Learned estimates of DFT results for materials that may not exist (not simulated directly).

ML-r²SCAN+rVV10 with HSE06 band edges predicts that a substitutional Dy impurity at the Zn site in monoclinic ZnMgSe2 (#8) (in the growth regime where the defect forms most readily) (remark: further charges may be stable) has a midgap formation energy of 0.88 eV. ML-r²SCAN with HSE06 band edges gives a substitutional F impurity at the O site in monoclinic La2Si2O7 (#12) (in the growth regime where the defect forms most readily) (remark: further charges may be stable) a midgap formation energy of -0.04 eV. an ML model of the study of a defect (r²SCAN, against HSE06's band edges, with one trapped carrier's self-interaction removed) gives Ti on Nb's site in YNbSe4 (I41/amd) (remark: further charges may be stable) an E_f(defect) at E_F = (E_V + E_C)/2 for the most favorable chemical potentials of 0.24 eV. ML-r²SCAN+rVV10 with HSE06 band edges predicts that Hg vacancy in Zn2Hg2Te3Se (C2) (in the growth that favours it most) (remark: further charges may be stable) has a midgap formation energy of 0.93 eV. an ML model of the study of a defect (r²SCAN+rVV10, against HSE06's band edges) gives a substitutional Ga impurity at the Bi site in monoclinic Bi2SrO4 (#12) (remark: further charges may be stable) an E_f(defect) at E_F = (E_V + E_C)/2 for the most favorable chemical potentials of 1.43 eV. ML-r²SCAN+rVV10 with HSE06 band edges predicts that a substitutional Sb impurity at the Te site in tetragonal Sn2P2Te6 (#87) (in the growth regime where the defect forms most readily) (remark: further charges may be stable) has a midgap formation energy of 0.76 eV. an ML model of the study of a defect (r²SCAN, against HSE06's band edges, with one trapped carrier's self-interaction removed) gives a substitutional Co impurity at the Ir site in rhombohedral IrY3O6 (#148) (remark: further charges may be stable) an E_f(defect) at E_F = (E_V + E_C)/2 for the most favorable chemical potentials of -1.30 eV. an ML model of the study of a defect (r²SCAN, against HSE06's band edges) gives Ca on Er's site in ErHP4O12 (P21/c) (remark: further charges may be stable) an E_f(defect) at E_F = (E_V + E_C)/2 for the most favorable chemical potentials of -0.53 eV. ML-r²SCAN with HSE06 band edges predicts that a substitutional Mg impurity at the Y site in triclinic Hf3Y4O12 (#2) (in the growth regime where the defect forms most readily) (remark: further charges may be stable) has a midgap formation energy of 0.22 eV. ML-r²SCAN with HSE06 band edges predicts that a Sr interstitial in trigonal Be2SrAs2 (#164) (in the growth regime where the defect forms most readily) (remark: further charges may be stable) has a midgap formation energy of 4.46 eV. ML-r²SCAN+rVV10 with HSE06 band edges gives a substitutional Al impurity at the Se site in trigonal Cd2TeSe (#156) (in the growth regime where the defect forms most readily) (remark: further charges may be stable) a midgap formation energy of 2.42 eV. ML-r²SCAN with HSE06 band edges gives Mg on Cu's site in YCuTeS (P21/c) (in the growth that favours it most) (remark: further charges may be stable) a midgap formation energy of 1.07 eV. an ML model of the study of a defect (r²SCAN, against HSE06's band edges) predicts that a substitutional Cu impurity at the O site in triclinic U2Tl7NaO10 (#1) (remark: further charges may be stable) has an E_f(defect) at E_F = (E_V + E_C)/2 for the most favorable chemical potentials of 1.98 eV. an ML model of the study of a defect (r²SCAN, against HSE06's band edges) predicts that K at an interstitial site in orthorhombic InAgS2 (remark: further charges may be stable) has an E_f(defect) at E_F = (E_V + E_C)/2 for the most favorable chemical potentials of 1.38 eV. ML-r²SCAN+rVV10 with HSE06 band edges gives a missing S atom in monoclinic Te2PdS6 (#12) (in the growth regime where the defect forms most readily) (remark: further charges may be stable) a midgap formation energy of 0.61 eV. an ML model of the study of a defect (r²SCAN+rVV10, against HSE06's band edges) predicts that a substitutional Pt impurity at the Te site in orthorhombic AlTeBr (#62) (remark: further charges may be stable) has an E_f(defect) at E_F = (E_V + E_C)/2 for the most favorable chemical potentials of 2.00 eV.